Surrogate-model predictions

| formula | space group | system | method | remark | result |
|---|---|---|---|---|---|
| alpha-Al₂O₃ | R3̄c, No. 167 | Ag_Al-Ga_Al | surrogate HSE | shallow levels aren't counted | charge-state transition level (−/2−) under the CBM 5.87 eV |
| diamond-cubic Ge | Fd-3m | Zn on Ge's site next to interstitial O | surrogate HSE | shallow levels aren't counted | charge-state transition level (−/2−) referenced to the VBM 0.1 eV |
| monoclinic ZrO₂ | - | Ca_Zr-In_Zr | ML-predicted HSE | - | binding energy Eb for neutral pair from neutral constituents (positive if bound) 0.82 eV |
| C | Fd3̄m, No. 227 | Sc_C-Sn_C | ML-HSE | - | binding energy Eb for neutral pair from neutral constituents (positive if bound) 1.64 eV |